Learned estimates of DFT results for real and hypothetical materials (not simulated directly)

Calculations on PtIn₂Se₅ (space group C2/c, #15) with ML-r2SCAN and r2SCAN+rVV10 yield a low-frequency dielectric constant of 18.1.

With ML-HSE06 + spin-orbit coupling, we obtain for Zn0.625Cd0.375S0.625Se0.375/Sn on GaAs(110) (remark: this method failed a lab check) a valence band discontinuity ΔEv (positive if higher in Zn₀.₆₂₅Cd₀.₃₇₅S₀.₆₂₅Se₀.₃₇₅) of -1.97 eV.

Calculations on amorphous Ti48Zn32Ta11Hf9 oxide with ML-r2SCAN+rVV10 (remark: a learned potential made the glass) yield a Young's modulus (Y) of 113 GPa.

With ML-r2SCAN+U, we obtain for NaCaMn₂(HPSe₄)₂(PSe₄) (space group C2/c, #15) (300 K) a lattice contribution to thermal conductivity in the isotopically pure limit of 0.61 W m⁻¹ K⁻¹.

With ML-HSE06 + spin-orbit coupling, we obtain for the Ge/Sn₀.₀₃₁₂₅Si₀.₉₆₈₇₅ heterojunction (substrate: Si₀.₉₆Ge₀.₀₄(001)) (remark: this method failed a lab check) a conduction band discontinuity ΔEc (positive if higher in Si₀.₉₆₈₇₅Sn₀.₀₃₁₂₅) of -0.41 eV.

With ML-r2SCAN+rVV10, we obtain for the K(110)–IrO₂(100) interface (remark: this method failed a lab check) a W_sep of 2.10 J/m2.

With ML-r2SCAN, we obtain for a-Sr₁₉.₂La₁₂.₁Si₁₀.₄O₅₈.₂ (remark: a learned potential made the glass) an energy of formation per atom of -3.29 eV atom⁻¹.

With ML-r2SCAN, we obtain for CaScGaO₄ (space group Pnma, #62) (300 K) a lattice contribution to thermal conductivity in the isotopically pure limit of 8.6 W m⁻¹ K⁻¹.

Calculations on monolayer SnO on Cu(110) with ML-r2SCAN+rVV10 yield a work per unit area to rigidly separate the interface of 1.23 J/m2.

With ML-r2SCAN+rVV10, we obtain for Cs₃AgSn₄ (space group Pmn2₁, #31) a κL (avg., isotopically pure, 300 K, r2SCAN-BTE) of 0.302 W m⁻¹ K⁻¹.

Calculations on a (001) slab of SnIr₃O₈ (space group Immm, #71) with ML-BEEF-vdW, on RPBE's structures yield an E_ads of CO (BEEF-vdW) of -1.51 eV.

Calculations on the tetragonal CuAu(001)/half-Heusler ZrCoBi(110) interface with ML-r2SCAN+rVV10 with HSE06 band edges (remark: this method failed a lab check) yield an n-type SBH of 0.58 eV.